Estimated by a model fitted to DFT

We ran ML-predicted HSE06 on a nearest-neighbor pair of interstitial Na and a vacancy on the Ga site in zinc-blende GaAs and found that its binding energy of the pair in charge state -2 is 1.54 eV.
When H at an interstitial site next to As occupying one O site in anatase TiO2 (I41/amd) is calculated with estimated HSE06, the fixed-charge binding energy for As_O(+7) + H_i(+1) → As_O–H_i(+8) is -0.33 eV.
When Na at a site normally held by Al paired with a single Re atom replacing Al at nearest-neighbour distance in rhombohedral perovskite LaAlO3 is calculated with ML-predicted HSE06, the binding energy when E_F lies at mid-gap is 0.77 eV.
We ran surrogate HSE06 on substitutional La on the Hf sublattice next to a Li_Hf substitution in polar orthorhombic HfO2 and found that its binding energy of the -2 complex is 0.76 eV.
We ran surrogate HSE06 on a complex of germanium substituting for silicon and a Hf_Si substitution in Si2N2O (Cmc21) and found that its binding energy (positive if they attract) (between neutral defects) is 0.06 eV.
When interstitial Na next to interstitial O in diamond-cubic Ge (Fd-3m) is calculated with estimated HSE06, the binding energy (positive if they attract) (between neutral defects) is 0.37 eV.
We ran surrogate HSE06 on substitutional germanium on the silicon sublattice next to interstitial lithium in beta-Si3N4 and found that its pair binding energy (Ge_Si(-2) + Li_i(-1) → Ge_Si–Li_i(-3)) is 0.11 eV.
When substitutional Ti on the W sublattice paired with interstitial Cu in 2H-WS2 (P63/mmc) is calculated with estimated HSE06, the neutral binding energy is 1.91 eV.
When the first-neighbour pair formed by one Sb atom in place of a host Si atom and the Co_i defect in silicon is calculated with ML-HSE06, the binding energy (positive if they attract) (between neutral defects) is 0.06 eV.
We ran ML-HSE06 on carbon at an oxygen site next to interstitial oxygen in alpha-quartz SiO2 (P3221) and found that its energy lowering upon pairing, C_O(-2) + O_i(-2) → C_O–O_i(-4) is -2.24 eV.
When a complex of boron on the gallium site and iodine in place of one nitrogen atom in wurtzite GaN is calculated with surrogate HSE06, the binding energy (attraction positive) for B_Ga(0) + I_N(0) → B_Ga–I_N(0) is 1.51 eV.
We ran ML-HSE06 on a vacancy of In next to interstitial Fe in bixbyite In2O3 (Ia-3) and found that its pair binding energy at total charge -1 is 4.6 eV.
When C at a site normally held by Al directly beside the Li interstitial in α-Al2O3 is calculated with estimated HSE06, the association energy for C_Al(-1) + Li_i(+1) → C_Al–Li_i(0) is 1.64 eV.
We ran surrogate HSE06 on Ta at a site normally held by Zn immediately neighbouring Al on the Zn sublattice in wurtzite ZnO and found that its binding energy, neutral complex from neutral partners is -0.5 eV.
When sulfur in place of one oxygen atom next to a sodium atom at an interstitial site in InGaZnO4 (P2/m) (an ordered alloy) is calculated with ML-HSE06, the defect-pair binding energy for S_O(+2) + Na_i(+1) → S_O–Na_i(+3) is -0.42 eV.
We ran ML-HSE06 on a nearest-neighbor pair of Zr at a Ce site and a Ge atom occupying a Ce site in ceria (CeO2) (Fm-3m) and found that its complex binding energy for total charge -2 is 0.2 eV.
When a vacancy on the Hf sublattice as a nearest neighbour of B occupying one Zr site in HfZrO4 (Pc) (an ordered alloy) is calculated with ML-HSE06, the binding energy (positive if they attract) (between neutral defects) is 1.18 eV.
When the nearest-neighbour pair of an extra H atom between lattice sites and the Mn interstitial in diamond is calculated with ML-estimated HSE06, the binding energy for all-neutral constituents is 3.61 eV.
We ran ML-predicted HSE06 on the Cr_i-H_i pair in w-AlN and found that its reaction energy gain for Cr_i(0) + H_i(-1) → Cr_i–H_i(-1) is 0.56 eV.
When one Sn atom in place of a host B atom paired with substitutional As on the B site at nearest-neighbour distance in zinc-blende BAs is calculated with ML-HSE06, the binding energy of the +3 complex is -0.99 eV.
When the 1NN complex of I on the O sublattice with Ba occupying one Ga site in beta-Ga2O3 (C2/m) is calculated with ML-HSE06, the binding energy (positive if they attract) (Ba_Ga(+1) + I_O(+1) → Ba_Ga–I_O(+2)) is 1.26 eV.
We ran ML-HSE06 on the O_N-Sr_B complex in hexagonal BN and found that its binding energy of the neutral pair is 6.44 eV.
When an I atom occupying an O site beside Ge substituting for Ti in tetragonal SrTiO3 is calculated with surrogate HSE06, the binding energy (attraction positive) for Ge_Ti(0) + I_O(+3) + h⁺ → Ge_Ti–I_O(+4) is 0.24 eV.
We ran ML-estimated HSE06 on B on C's site next to interstitial Li in 4H-SiC and found that its stabilization energy of the pair in B_C(0) + Li_i(+1) → B_C–Li_i(+1) is 0.63 eV.
We ran ML-estimated HSE06 on Al on Hf's site next to Ge on Si's site in hafnon, HfSiO4 and found that its binding energy (positive if they attract) (Fermi level at the valence band's top) is 0.16 eV.
When substitutional Sc on the In site and the P_In substitutional defect on neighbouring sites in zinc-blende InP (F-43m) is calculated with ML-HSE06, the binding energy evaluated at the conduction band's bottom is 0.15 eV.
We ran ML-HSE06 on the Al_Cu-Re_Cu complex in cuprite Cu2O and found that its binding energy of the neutral pair is -0.22 eV.
When F on P's site next to Mn on Ga's site in zinc-blende GaP is calculated with ML-HSE06, the binding energy (positive if they attract) (F_P(+2) + Mn_Ga(-1) → F_P–Mn_Ga(+1)) is 1.43 eV.
We ran estimated HSE06 on Be in place of one Ge atom next to a Ti_Ge substitution in α-quartz GeO2 and found that its binding energy (positive if they attract) (Be_Ge(-2) + Ti_Ge(0) → Be_Ge–Ti_Ge(-2)) is 0.16 eV.